Output of a DFT surrogate (not simulated directly).

Compound, Method, Remark, Work of separation per unit area [J/m2]
BaS3(100) with a KNdS2(10-14) overlayer, ML-r2SCAN+rVV10, this method failed a lab check, 0.52
"La2O2Te(101) with a Nb3Te(111) overlayer, fit 2", ML-r2SCAN+rVV10, this method failed a lab check, 1.65
I4/mmm ZrAl3(001) on P63mc AlN(10-10), ML-r2SCAN+rVV10, this method failed a lab check, 2.28
CaMg2Sb2(10-11) with a SrS2(001) overlayer, ML-r2SCAN+rVV10, this method failed a lab check, 0.71
"BaCu2Se2(100) with an YF3(010) overlayer, fit 2", ML-r2SCAN+rVV10, this method failed a lab check, 0.50
Cr5B3(112) with a CaI2(0001) overlayer, ML-r2SCAN+rVV10, this method failed a lab check, 0.72
WTe2(001) with an YB12(111) overlayer, ML-r2SCAN+rVV10, this method failed a lab check, 0.60
Pnma MoO3(100) on Fm-3m ZrO2(111), ML-r2SCAN+rVV10, this method failed a lab check, 0.39